# Output of a DFT surrogate

We ran ML-r2SCAN + SOC on GeBiO3 (Pccn) and found that its spin-splitting parameter α of the conduction band is 0.000 eV Å.